Surrogate-model predictions for materials that may not exist (not simulated directly).

We ran ML-DFT (PBEsol) on LaNi2Ge2 (space group P4/nmm, tetragonal) and found that its ρ(300 K) is 34.4 micro-ohm cm.
When Sn5As2Pd3 (space group Fm-3m, cubic) is calculated with ML-PBEsol+SOC, the ρ(300 K) is 35.8 micro-ohm cm.
When InTa4S8 (space group P6_3/mmc, hexagonal) is calculated with ML-DFT (r2SCAN), the ρ(300 K) is 109 micro-ohm cm.
We ran ML-DFT (r2SCAN) on CrUS3 (space group C2, monoclinic) and found that its ρ(300 K) is 179 micro-ohm cm.
We ran ML-DFT (r2SCAN) on As16Ir15W5 (space group Fddd, orthorhombic) and found that its ρ(300 K) is 93 micro-ohm cm.
We ran ML-DFT (PBEsol) on CsLiCl (space group R3m, rhombohedral) and found that its ρ(300 K) is 31.5 micro-ohm cm.
We ran ML-DFT (r2SCAN) on CaZrCo4P4 (space group P4/mmm, tetragonal) and found that its ρ(300 K) is 21.7 micro-ohm cm.
We ran ML-DFT (r2SCAN) on RbHf19N13 (space group I4_1/amd, tetragonal) and found that its ρ(300 K) is 59 micro-ohm cm.
We ran ML-DFT (r2SCAN) on Pd5BeS (space group P4/mmm) and found that its ρ(300 K) is 27.9 micro-ohm cm.
When ScHfPd4 (space group C2/m) is calculated with ML-DFT (r2SCAN), the ρ(300 K) is 12.8 micro-ohm cm.
When BaMg6Zn2 (space group P2/m, monoclinic) is calculated with ML-DFT (r2SCAN), the ρ(300 K) is 22.0 micro-ohm cm.
When Te4Pd16SeS (space group P1) is calculated with ML-DFT (r2SCAN), the ρ(300 K) is 87 micro-ohm cm.